Q: What does ML-DFT-r2SCAN give for a largely disordered Ca3Ir electrode on alumina (remark: a learned potential made the glass)?
A: The rigid work of separation is 3.13 J/m2.

Task: estimate the ML-r²SCAN+rVV10 result for Mn9H14Cl4 (P-1, #2).
Answer: hole eff. mass 7.4 m_e